crystal & space group & method & predicted least direct gap slope with log volume [eV] \\
\hline
C4H4PdN3O3 & Pnma, #62 & ML-r2SCAN+rVV10 & 0.97 \\
Fe4Ga2O9 & P-3c1 & ML-r2SCAN & 0.04 \\
B1 Be2 F2 H4 O3 P1 & R3, #146 & ML-r2SCAN+rVV10 & -2.45 \\
Ge2 S3 Se3 & I212121, #24 & ML-r2SCAN+rVV10 & 1.48 \\
Br4 Cd1 Rb2 & Pnma, #62 & ML-r2SCAN+rVV10 & 0.58 \\
Al1 O25 P8 Ti2 & Cc, #9 & ML-r2SCAN & -0.09 \\
Ba1 Se6 Sn1 Y2 & Pnnm, #58 & ML-r2SCAN & 0.47 \\
Ac2 Cs3 Si1 Te8 Zn2 & Cmcm, #63 & ML-r2SCAN+rVV10 & 0.87 \\